| crystal | space group | system | functional | remark | result |
|---|---|---|---|---|---|
| (201)-oriented LuHS surface | P4/nmm | from the bulk band edges | ML-r²SCAN | - | ionization potential 5.25 eV |
| amorphous (Bi0.46La0.3B0.24)2O3 | - | - | ML-r2SCAN with HSE06's shift | a learned potential made the glass; this method failed a lab check | predicted Tauc gap 3.47 eV |